Estimated by a model fitted to DFT

We ran estimated r2SCAN+rVV10 on Ti3Ge(101) with a Mo5Ge3(101) overlayer and found that its work per unit area to separate the interface into two free surfaces is 4.2 J m⁻². When LuVO4(100) with a CaAgAs(0001) overlayer is calculated with estimated r2SCAN+rVV10, the work per unit area to separate the interface into two free surfaces is 1 J m⁻². We ran estimated r2SCAN+rVV10 on Ba3SiO5(110) with a B13C2(01-12) overlayer (remark: this method failed a lab check: work of separation) and found that its work per unit area to separate the interface into two free surfaces is 2.5 J m⁻². When MgSb2O6(001) with a Pt2Ge3(001) overlayer is calculated with estimated r2SCAN+rVV10 (remark: this method failed a lab check: work of separation), the work per unit area to separate the interface into two free surfaces is 2.3 J m⁻². When P63/mmc Lu(0001) on R-3m Ge4As2Te7(0001) is calculated with estimated r2SCAN+rVV10 (remark: this method failed a lab check: work of separation), the work per unit area to separate the interface into two free surfaces is 2 J m⁻². When Ti2GaN(0001) with a V3Sb(111) overlayer is calculated with estimated r2SCAN+rVV10, the work per unit area to separate the interface into two free surfaces is 4.1 J m⁻². We ran estimated r2SCAN+rVV10 on P63/mcm Hf5Al3N(0001) on I4/mmm MoSi2(110) and found that its work per unit area to separate the interface into two free surfaces is 3.6 J m⁻². We ran estimated r2SCAN+rVV10 on R-3m Sb(0001) on P-421c Pd4S(100) and found that its work per unit area to separate the interface into two free surfaces is 2 J m⁻². When Fm-3m LuS(100) on I41/a CaZnF4(101) is calculated with estimated r2SCAN+rVV10 (remark: this method failed a lab check: work of separation), the work per unit area to separate the interface into two free surfaces is 1.5 J m⁻². When I4/mcm Hf2Si(101) on P-6m2 GaSe(0001) is calculated with estimated r2SCAN+rVV10 (remark: this method failed a lab check: work of separation), the work per unit area to separate the interface into two free surfaces is 0.8 J m⁻². We ran estimated r2SCAN+rVV10 on Ag(001) on SrO(110) (rock salt structure) (remark: this method failed a lab check: a work of adhesion's change between two substrates) and found that its reversible work per unit area to separate the interface into two free surfaces is 1 J m⁻². When GaSb(100) with a UO3(110) overlayer is calculated with estimated r2SCAN+rVV10, the work per unit area to separate the interface into two free surfaces is 0.8 J m⁻².